Surrogate-model predictions

surrogate HSE06 gives Na at an interstitial site immediately neighbouring a single Ga atom replacing C in 4H-SiC (remark: shallow levels aren't counted) a ε(+1/0) referenced to the valence band edge of 0.78 eV.
ML-estimated HSE06 predicts that Bi on C's site next to N on C's site in cubic diamond (C) (remark: shallow levels aren't counted) has a ε(-1/-2) − E_V of 4.97 eV.
ML-estimated HSE06 gives a Ge atom occupying a Si site paired with a La_Zr substitution in ZrSiO4 (I41/amd) (remark: shallow levels aren't counted) a ε(-1/-2) referenced to the valence band edge of 6.26 eV.
ML-HSE06 predicts that Zr at a site normally held by Si with a single Hf atom replacing Si as its nearest neighbour in orthorhombic Si2N2O (remark: shallow levels aren't counted) has a transition level above valence band (0/-1) of 5.33 eV.
surrogate HSE06 predicts that substitutional C on the O sublattice next to Te at an O site in beta-Ga2O3 (remark: shallow levels aren't counted) has a +6/+4 charge-state transition energy above the VBM of 1.02 eV.
surrogate HSE06 predicts that one P atom in place of a host Se atom paired with Mn at a site normally held by W at nearest-neighbour distance in 2H-WSe2 (P63/mmc) (remark: shallow levels aren't counted) has a transition level above valence band (0/-1) of 1.1 eV.
estimated HSE06 gives one Re atom in place of a host Si atom as a nearest neighbour of the Cu interstitial in α-quartz SiO2 (remark: shallow levels aren't counted) a transition level above valence band (+3/+2) of 1.12 eV.
ML-estimated HSE06 predicts that the S_O-F_i pair in bixbyite In2O3 (remark: shallow levels aren't counted) has a transition level above valence band (+1/-1) of 2.07 eV.
ML-predicted HSE06 predicts that the nearest-neighbour pair of Y occupying one Ge site and the Mg-on-Ge substitution in rutile GeO2 (remark: shallow levels aren't counted) has a E(-2/-3) − E_VBM of 2.03 eV.
ML-predicted HSE06 predicts that the 1NN complex of Nb on the B sublattice with one In atom in place of a host B atom in cubic BN (remark: shallow levels aren't counted) has a -1/-2 level relative to the VBM of 5.57 eV.
estimated HSE06 predicts that the Zr-on-Ce substitution immediately neighbouring the Mn_i defect in fluorite CeO2 (remark: shallow levels aren't counted) has a +5/+4 charge-state transition energy above the VBM of 0.98 eV.
ML-HSE06 gives the C_Si-P_Si complex in silicon (remark: shallow levels aren't counted) a 0/-1 ionization level above the VBM of 0.89 eV.